Estimated by a model fitted to DFT

Q: What does ML-HSE give for diffusion of Hf-site Be via Hf vacancies in monoclinic HfO2 (No. 14) (charge state -6)?
A: The migration barrier is 1.86 eV.